Properties predicted by machine learning

With ML-r2SCAN, we obtain for tetragonal Ba2Ge4Ir3Pd [P-4m2] a lowest bulk plasmon energy of 13.2 eV. With ML-r2SCAN, we obtain for La8Si3GeAs12Pt16 [I4/m] a lowest bulk plasmon energy of 14.9 eV. Calculations on YLa4S8 [P21/c] with ML-r2SCAN yield a lowest bulk plasmon energy of 3.2 eV. Calculations on Co2NiSnN [P4/mmm] with ML-r2SCAN yield a lowest bulk plasmon energy of 16.2 eV. Calculations on SrAlNi [P4/nmm] with ML-r2SCAN yield a lowest bulk plasmon energy of 11.1 eV. With ML-r2SCAN, we obtain for MgCo3Al2 [P4/mmm] a lowest bulk plasmon energy of 18.4 eV. With ML-r2SCAN, we obtain for tetragonal Pd4Pt5Sn [P4/mmm] a lowest bulk plasmon energy of 23.7 eV. With ML-r2SCAN, we obtain for orthorhombic NbSi2Zr [Pmc2_1] a lowest bulk plasmon energy of 19.1 eV. Calculations on cubic Ni6SeY [Pm-3m] with ML-r2SCAN yield a lowest bulk plasmon energy of 15.1 eV. With ML-r2SCAN, we obtain for tetragonal AsB2Fe2Ru5 [P4/mbm] a lowest bulk plasmon energy of 22.4 eV. With ML-r2SCAN, we obtain for orthorhombic CdSr6Te4Zn7 [Cmcm] a lowest bulk plasmon energy of 11.2 eV. Calculations on tetragonal Ti4V5Zn [P4/mmm] with ML-r2SCAN yield a lowest bulk plasmon energy of 14.6 eV. With ML-r2SCAN, we obtain for Sr2CuInN [P4/mmm] a lowest bulk plasmon energy of 9.6 eV. With ML-r2SCAN, we obtain for tetragonal Co2HfRh [P4/mmm] a lowest bulk plasmon energy of 12.9 eV. Calculations on rhombohedral Ge5La2Th3 [R-3m] with ML-r2SCAN yield a lowest bulk plasmon energy of 13.6 eV. With ML-r2SCAN, we obtain for orthorhombic As3Hf3Pd4 [Pnma] a lowest bulk plasmon energy of 18.3 eV. Calculations on tetragonal Ag3FSSr [P4/nmm] with ML-r2SCAN yield a lowest bulk plasmon energy of 5.4 eV. With ML-r2SCAN, we obtain for YTaAl [P4/nmm] a lowest bulk plasmon energy of 15.3 eV. With ML-r2SCAN, we obtain for LaInAl3 [I4mm] a lowest bulk plasmon energy of 13.1 eV. Calculations on tetragonal Au2Hf [I4/mmm] with ML-r2SCAN yield a lowest bulk plasmon energy of 11.7 eV. With ML-r2SCAN, we obtain for In9Ga2Sn [P4/mmm] a lowest bulk plasmon energy of 11.6 eV. With ML-r2SCAN, we obtain for rhombohedral Al3Ni3Sc [R3m] a lowest bulk plasmon energy of 15.9 eV. With ML-r2SCAN, we obtain for Sn6O [P-31c] a lowest bulk plasmon energy of 13.2 eV. With ML-r2SCAN, we obtain for tetragonal AlBa3Mg4 [P4/mmm] a lowest bulk plasmon energy of 8.5 eV.